Machine-learning estimates, not calculations

ML-HSE06 predicts that the first-neighbour pair formed by C substituting for O and the Br-on-O substitution in monoclinic HfO2 has a binding energy (positive if they attract) (between neutral defects) of 3.21 eV.
surrogate HSE06 predicts that Cl on Te's site next to interstitial Cu in cubic CdTe has a neutral-state association energy of 0.14 eV.
ML-estimated HSE06 gives O on C's site next to interstitial Cr in 4H-SiC a binding energy associated with O_C(+2) + Cr_i(+1) → O_C–Cr_i(+3) of -0.83 eV.
surrogate HSE06 predicts that the C_Si-Na_Si pair in α-quartz SiO2 (P3221) has a complex binding energy, C_Si(0) + Na_Si(-3) → C_Si–Na_Si(-3) of 1.12 eV.
ML-estimated HSE06 gives a complex of C replacing a Ga atom and Fe at a Ga site in β-Ga2O3 (C2/m) a charge-conserving binding energy for C_Ga(+2) + Fe_Ga(+1) → C_Ga–Fe_Ga(+3) of -0.16 eV.
estimated HSE06 gives P on the In sublattice adjacent to a single Cr interstitial in crystalline InGaZnO4, with Ga and Zn ordered in rows an equilibrium binding energy at the conduction band's bottom of 1.23 eV.
ML-estimated HSE06 gives interstitial Co beside a B atom occupying a Be site in wurtzite BeO a binding energy (positive if they attract) (B_Be(-1) + Co_i(-1) → B_Be–Co_i(-2)) of 3.05 eV.
ML-HSE06 gives the Y_Mg substitutional defect as a nearest neighbour of the Be_Mg substitutional defect in rock-salt MgO a binding energy with pair and constituents neutral of 1.01 eV.
estimated HSE06 gives one Li atom in an interstitial position and Fe at a site normally held by Ce side by side in ceria (CeO2) (Fm-3m) a pair binding energy (Fe_Ce(+1) + Li_i(+1) → Fe_Ce–Li_i(+2)) of 0.32 eV.
ML-predicted HSE06 gives the Na_Si-P_O complex in sinoite (Si2N2O) a binding energy (positive if they attract) (Na_Si(0) + P_O(0) → Na_Si–P_O(0)) of 3.86 eV.
ML-estimated HSE06 predicts that a single Li interstitial with S at a site normally held by Si as its nearest neighbour in silicon has a fixed-charge binding energy (q = +1) of 0.69 eV.
ML-estimated HSE06 predicts that As on Al's site next to S on N's site in wurtzite AlN has a pair binding energy (As_Al(+2) + S_N(+1) → As_Al–S_N(+3)) of -1.21 eV.
ML-predicted HSE06 gives the Se_P-Fe_i pair in zinc-blende GaP (F-43m) a charge-neutral pair binding energy of 0.04 eV.
surrogate HSE06 gives one Cl atom in an interstitial position as a nearest neighbour of the C-on-La substitution in hexagonal La2O3 a binding energy at E_F = mid-gap of 1.68 eV.
ML-predicted HSE06 predicts that La at an In site paired with a P_In substitution in zinc-blende InP (F-43m) has a complex binding energy, La_In(0) + P_In(0) → La_In–P_In(0) of 0.37 eV.
ML-estimated HSE06 predicts that interstitial H next to interstitial vanadium (V, which isn't a vacancy) in rutile SnO2 (P42/mnm) has a pairing energy (H_i^+ + vanadium_i^0 + e⁻ → (H_i-vanadium_i)^0, positive if bound) of 0.57 eV.